Rough figures, taken from calculations and perturbed at random.

If approximate r²SCAN is used for the Mg–H complex (Mg$_{\mathrm{Hf}}$–H$_{\mathrm{i}}$) in ordered Hf$_{0.5}$Zr$_{0.5}$O$_{2}$ (Pc, No. 7, atomically ordered alloy) (remark: the host may rearrange around Mg_Hf–H_i(+2); a lower state of Mg_Hf–H_i(+2) may be missing; the host may rearrange around Mg_Hf–H_i(+1)), the resulting (+2/+1) thermodynamic transition level above the valence band edge is about -0.15 eV.
Result for LiNbO$_{2}$(0001) [P6$_{3}$/mmc]/CaSnO$_{3}$(0001) [R$\bar{3}$], approximate r²SCAN+rVV10 with HSE06 band edges level, ΔE$_{c}$ (LiNbO$_{2}$ relative to CaSnO$_{3}$): 1.92 eV.
Within approximate r²SCAN, the segregation energy from bulk Si for the Ge/Si(111) heterojunction with Na incorporated interstitially at the interface (1.95·10¹⁴ at./cm²) comes to about -0.20 eV.
For the As–Hf complex (As$_{\mathrm{Si}}$–Hf$_{\mathrm{Si}}$) in α-quartz O$_{2}$Si (P3$_{2}$21, No. 154), we find the approximate r²SCAN pairing energy for (As$_{\mathrm{Si}}$–Hf$_{\mathrm{Si}}$)$^{+1}$ from As$_{\mathrm{Si}}^{+1}$ + Hf$_{\mathrm{Si}}^{0}$ (positive means attraction) to be about -0.22 eV.
The approximate r²SCAN functional places the migration energy in the (0 0 1) plane for diffusion of interstitial Hf in rutile GeO$_{2}$ (q = +2) (remark: At the lowest form or the saddle a carrier is only weakly bound, and spreads over much of the supercell) at 2.8 eV.
For the C–N complex (C$_{\mathrm{Al}}$–N$_{\mathrm{O}}$) in α-Al$_{2}$O$_{3}$ (R$\bar{3}$c, No. 167), the metastable (0/-1) thermodynamic transition level below the conduction band edge at the approximate HSE level of theory is about 2.2 eV.
The approximate r²SCAN functional places the ΔE$_{v}$ (Ge relative to Si) for the interface between Ge and the Si(110) substrate at 0.8 eV.
The table lists the approximate r²SCAN ΔE$_{c}$ (In$_{0.5}$Al$_{0.5}$P relative to In$_{0.5}$Ga$_{0.5}$P) for the In$_{0.5}$Al$_{0.5}$P/In$_{0.5}$Ga$_{0.5}$P(001) heterojunction as 0.32 eV.
For the (-3/-4) thermodynamic transition level above the valence band edge for an oxygen–silicon divacancy (V$_{\mathrm{O}}$–V$_{\mathrm{Si}}$) in sinoite (N$_{2}$OSi$_{2}$) (remark: v_O–v_Si(-3) may not be converged; v_O–v_Si(-4) may not be converged), the approximate HSE value is 5.87 eV.
Checked the approximate r²SCAN+rVV10 W$_{sep}$ for the PrH$_{2}$(111) [Fm$\bar{3}$m]/Lu$_{2}$O$_{3}$(110) [Ia$\bar{3}$] interface (remark: this method failed a lab check: work of separation) and got about 1.17 J/m^2.
As for magnesium occupying Ge or Si lattice sites at the interface of Si$_{0.75}$Ge$_{0.25}$ on (110)-oriented silicon (1.19·10¹⁴ at./cm²) (remark: another sort of site lies lower; the alloy is an ordered stand-in), the energy at the Si site in bulk Si$_{0.75}$Ge$_{0.25}$ relative to the main interface site with approximate r²SCAN comes out at 0.0 eV.
